Surrogate-model predictions

- P6₃/mmc Dy(10-11)/F-43m BN(110) stack: ML-predicted r²SCAN+rVV10 (remark: this method failed a lab check: work of separation) work of interfacial separation 2.43 J/m^2
- Pm-3n V₃Sb(100)/Fm-3m ScS(100) stack: ML-predicted r²SCAN+rVV10 work of interfacial separation 1.72 J/m^2
- P-43m Cu₃VSe₄(100)/R-3c InF₃(10-14) stack: ML-predicted r²SCAN+rVV10 work of interfacial separation 0.54 J/m^2
- Pm-3m TmIn₃(111)/P6₃mc GaN(0001)B stack: ML-predicted r²SCAN+rVV10 (remark: this method failed a lab check: work of separation) work of interfacial separation 3.05 J/m^2